BaAu<sub>3</sub>GaS<sub>4</sub> (space group P2<sub>1</sub>2<sub>1</sub>2<sub>1</sub>)
functional: ML-r2SCAN
estimated energy gap: 2.02 eV

boron in aluminum at 550 K
functional: ML-r2SCAN
Gibbs energy of GB segregation: -0.82 eV

Ag<sub>2</sub>MgSnSe<sub>2</sub>S<sub>2</sub> (space group C2)
functional: ML-r2SCAN
r2SCAN electronic dielectric constant: 6.71

Cs<sub>2</sub>Ba<sub>4</sub>NiZn<sub>4</sub>Si<sub>29</sub> (space group I-4)
functional: ML-r2SCAN
shear modulus G: 54 GPa

GaAsTe (space group R-3m), neutral point defect Va<sub>Te</sub>, Te-rich conditions
functional: ML-r2SCAN+D4
formation energy E<sub>f</sub>: 1.75 eV

ZnBi<sub>2</sub>Se<sub>4</sub> (space group Pnma)
functional: ML-r2SCAN+rVV10
estimated energy gap: 1.27 eV

Lu<sub>3</sub>ZnC (space group Pm-3m)
functional: ML-PBEsol
shear modulus G: 62 GPa

LuSi/ZnO(000-1) interface
functional: ML-r2SCAN with HSE06 band edges
remark: this method failed a lab check
Schottky barrier Φ<sub>n</sub>: -0.10 eV

Bi(CO<sub>3</sub>)F(110) (space group Amm2), from the bulk band edges
functional: ML-r2SCAN
IP: 7.06 eV

monolayer BiOBr in contact with TaS<sub>2</sub>
functional: ML-r2SCAN+rVV10 with HSE06 band edges
remark: this method failed a lab check
Schottky barrier Φ<sub>n</sub>: 1.23 eV

Ca<sub>3</sub>MgO<sub>4</sub>(021) (space group Pmmn)
functional: ML-r2SCAN
IP: 4.08 eV

Ti<sub>3</sub>NiRh<sub>2</sub>GaAl<sub>2</sub> (space group Amm2)
functional: ML-r2SCAN
bulk modulus B<sub>0</sub>: 171 GPa